{"formula": "Ca2Sb2O2S3", "sg": "Pbam", "case": "(010) surface, from the bulk band edges", "xc": "ML-DFT-HSE06", "ionization energy [eV]": 4.90}
{"formula": "(0001) Sc3P2Te surface", "sg": "#194", "xc": "ML-r2SCAN+rVV10", "surface energy [J/m2]": 1.20}
{"formula": "Na3VO4", "sg": "#31", "xc": "ML-DFT-r2SCAN", "electronic permittivity": 2.61}
{"formula": "Sr2Pt4AuSb3", "sg": "#115", "xc": "ML-DFT-r2SCAN", "predicted band gap [eV]": 0.00}
{"formula": "LiCrSi2O6 pyroxene", "sg": "#14", "xc": "ML-r2SCAN+U", "mean electron effective mass [m_e]": 10.0}
{"formula": "cubic lead telluride (111)/zircon-type NbBO4 (110), lattice match 2", "xc": "ML-r2SCAN+rVV10 with HSE06 band edges", "valence offset (film less substrate) [eV]": 4.14}
{"formula": "Ba2BiFeSe5", "sg": "#62", "case": "Ba_Bi + Bi_Ba antisite pair, charge: 0", "xc": "ML-r2SCAN+rVV10", "energy to exchange two nearby atoms [eV]": 1.33}
{"formula": "BaIn2O4", "sg": "#227", "case": "at T = 300 K", "xc": "ML-DFT-r2SCAN", "isotopically pure lattice thermal conductivity [W/(m K)]": 6.1}
{"formula": "(0001) Sr2AlBe surface", "sg": "#160", "xc": "ML-DFT-r2SCAN", "surface energy [J/m2]": 0.33}
{"formula": "V4Fe3As8Ir2Ru5", "sg": "C2/m", "xc": "ML-DFT-r2SCAN", "phonon-limited resistivity at 300 K [μΩ cm]": 123}
{"formula": "(0 1 0) Cr6CoRh5 surface", "sg": "#71", "xc": "ML-DFT-r2SCAN", "surface energy [J/m2]": 2.31}
{"formula": "(1 0 2) NaZn2InS4 surface", "sg": "#121", "xc": "ML-r2SCAN+rVV10", "ionization energy [eV]": 5.88}
{"formula": "HfN on 3C-SiC(001)", "xc": "ML-r2SCAN with HSE06 band edges", "remark": "this method failed a lab check", "electron barrier [eV]": 0.39}
{"formula": "melt-quenched amorphous silicon yttrium oxynitride (Si0.66Y0.34O1.093N0.491)", "xc": "ML-r2SCAN with HSE06's shift", "remark": "a learned potential made the glass; this method failed a lab check", "predicted Tauc gap [eV]": 4.91}
{"formula": "(11-26) GeTe surface", "sg": "#163", "case": "from the bulk band edges", "xc": "ML-DFT-HSE06", "ionization energy [eV]": 4.44}
{"formula": "(1 0 0) Ca6Ag5Zn surface", "sg": "#65", "xc": "ML-DFT-r2SCAN", "work function [eV]": 2.97}
{"formula": "La6Be3Ga6FeAg4", "sg": "#202", "xc": "ML-DFT-r2SCAN", "plasma frequency [eV]": 1.89}
{"formula": "crystalline Zr3HfN4/a-Al2O3, interfacial oxygen 2 nm⁻²", "xc": "ML-DFT-r2SCAN", "remark": "a learned potential made the glass; this method failed a lab check", "effective work function [eV]": 3.76}
{"formula": "La4PtSe3", "sg": "#166", "xc": "ML-DFT-r2SCAN", "shear modulus [GPa]": 29.5}
{"formula": "Ba4SnRu3O12", "sg": "R-3m", "xc": "ML-DFT-r2SCAN", "hole mass [m_e]": 5.8}
{"formula": "Ge0.65625Si0.34375–Ge0.90625Si0.09375 heterointerface, pseudomorphic on Si(001)", "xc": "ML-HSE06 + spin-orbit coupling", "remark": "this method failed a lab check", "electron barrier from the first layer into the second [eV]": 0.11}
{"formula": "a-Co0.74Hf0.26", "xc": "ML-DFT-r2SCAN", "remark": "a learned potential made the glass", "density [g/cm³]": 11.24}
{"formula": "(1 1 0) In2Al3N5 surface", "sg": "#5", "case": "from the bulk band edges", "xc": "ML-DFT-HSE06", "ionization energy [eV]": 6.09}
{"formula": "barium (110)/B-type pentoxide-structured tantalum pentoxide (100) interface", "xc": "ML-r2SCAN+rVV10", "remark": "this method failed a lab check", "work of separation [J/m²]": 1.60}
{"formula": "tungsten digermanide on boron arsenide (001)", "xc": "ML-r2SCAN with HSE06 band edges", "remark": "this method failed a lab check", "electron barrier [eV]": 1.27}
{"formula": "CuZn(110) on PbO(001) (litharge structure)", "xc": "ML-r2SCAN+rVV10 with HSE06 band edges", "electron barrier [eV]": 1.03}
{"formula": "(1 0 2) Rh2ZnIn2 surface", "sg": "#127", "xc": "ML-DFT-r2SCAN", "surface energy [J/m2]": 1.19}
{"formula": "Sb3O4Br", "sg": "#13", "xc": "ML-DFT-HSE06", "electronic permittivity": 4.75}
{"formula": "Fe2CoNi", "sg": "#123", "xc": "ML-r2SCAN, quasi-harmonic to first order", "mean linear thermal expansion at 300 K by r2SCAN [10⁻⁶/K]": 10.3}
{"formula": "C10H22Cl4Cu2As2", "sg": "#14", "xc": "ML-DFT-HSE06", "predicted band gap [eV]": 4.42}
{"formula": "GaAs0.1875Sb0.8125/In0.125Ga0.875Sb on InP(001)", "xc": "ML-HSE06 + spin-orbit coupling", "remark": "this method failed a lab check", "electron barrier from the first layer into the second [eV]": 0.07}
{"formula": "RbTaW2Se6", "sg": "#189", "xc": "ML-DFT-r2SCAN", "electronic permittivity": 9.0}